{"compound": "Zn₂ScO₂N", "space_group": "Cmc2₁, #36", "system": "P_O", "method": "ML-HSE06", "remark": "further charges may be stable", "transition level above valence band (+1/0) [eV]": 1.25}
{"compound": "KInAs₄", "space_group": "Fdd2, #43", "system": "In_As", "method": "ML-r2SCAN+rVV10 with HSE06 band edges", "remark": "further charges may be stable", "transition level above valence band (+1/0) [eV]": 0.28}
{"compound": "Bi₂S₆O₂₁", "space_group": "P-1, #2", "system": "N_O", "method": "ML-r2SCAN with HSE06 band edges", "remark": "further charges may be stable", "transition level above valence band (+1/0) [eV]": 0.76}
{"compound": "CaNi₂O₅", "space_group": "P-1, #2", "system": "V_Ni", "method": "ML-r2SCAN with HSE06 band edges", "remark": "further charges may be stable", "transition level above valence band (+1/0) [eV]": 0.96}
{"compound": "Y₃AlPo₃Se₁₅", "space_group": "Cmc2₁, #36", "system": "Al_Se", "method": "ML-HSE06", "remark": "further charges may be stable", "transition level above valence band (+1/0) [eV]": 0.87}
{"compound": "TiSnO4", "space_group": "Cm", "system": "La on Ti's site", "method": "ML-HSE06", "remark": "further charges may be stable", "transition level above valence band (+1/0) [eV]": 0.33}
{"compound": "gallium(II) sulfide (GaS)", "space_group": "P-6m2, #187", "system": "F_S", "method": "ML-HSE06", "remark": "further charges may be stable", "transition level above valence band (+1/0) [eV]": 1.23}
{"compound": "TeO2", "space_group": "C2/c", "system": "interstitial H", "method": "ML-r2SCAN+rVV10 with HSE06 band edges", "remark": "further charges may be stable", "transition level above valence band (+1/0) [eV]": 2.75}